NiAl(110) on BiOCl(001) (matlockite structure) | ML-r²SCAN+rVV10 (remark: this method failed a lab check) | interfacial cleavage energy: 0.3 J/m2
Cu(111) on TiSi(110) (FeB structure) | ML-r²SCAN+rVV10 (remark: this method failed a lab check) | interfacial cleavage energy: 2.9 J/m2
Re (0001) on top of LiF (110) | ML-r²SCAN+rVV10 (remark: this method failed a lab check) | interfacial cleavage energy: 0.6 J/m2
Cu (001) on top of CaF2 (110) | ML-r²SCAN+rVV10 (remark: this method failed a lab check) | interfacial cleavage energy: 0.5 J/m2